Machine-learning estimates, not calculations

Q: What does surrogate r²SCAN+rVV10 give for Fm-3m Ca(110) on Fd-3m LaRu2(110)?
A: The interface separation energy is 2.19 J m-2.